README: all listed values are machine-learned estimates of what the stated method would give and should not be cited as calculations or measurements. Some random noise has been added.

ML-estimated r2SCAN puts the interfacial work of separation for PdCoO2(01-12) (delafossite structure) covered first with 4.4 atoms of N per square nanometre and then with Pd(001) (remark: not checked against measurements) at 0.98 J/m2.
As for the Ca(001)/ReB2(11-20) (rhenium diboride structure) stack with F at a coverage of 0.38 ML between the layers (remark: this method has passed no lab check, and failed one on pairs that react), the relaxed film-substrate work of separation with ML-estimated r2SCAN+rVV10 comes out at about 2.8 J/m2.
With exchange and correlation described by ML-estimated r2SCAN, the work of separation after relaxation for the Ag(111)/orthorhombic perovskite-type LaGaO3(010) interface after the addition of F at a dose of 4.4e14 cm^-2 (remark: not checked against measurements) is 1.3 J/m².
The entry for Au(001) bonded to rutile-type SnO2(100) with 12.1 F atoms per square nanometre in between (remark: this method failed a lab check: a work of adhesion's change between two substrates) records the ML-estimated r2SCAN+rVV10 work of separation (relaxed separated slabs minus the joined interface, per unit area, with the impurity on its preferred side) as about 1.6 J/m².
ML-estimated r2SCAN | an interface holding O at a coverage of 0.57 ML between Ru(0001) and baddeleyite-type HfO2(-111) (remark: not checked against measurements) | relaxed separation work (lower of the values for leaving the impurity on the film or on the substrate) | 0.8 J/m²
In the case of the Cd(0001)-on-baddeleyite-type HfO2(001) interface carrying H at a dose of 7.6e14 cm^-2 (remark: this method failed a lab check: a work of adhesion's change between two substrates), the relaxed film-substrate work of separation from ML-estimated r2SCAN+rVV10 is about 0.6 J/m².
In the ML-estimated r2SCAN description of Co(0001) on BaO(001) (rock salt structure) with C at 3.9 atoms per nm² trapped beneath the film (remark: not checked against measurements), the work of adhesion (energy per area to part the interface into relaxed surfaces, leaving the impurity where the energy is lower) is 1.64 J/m2.
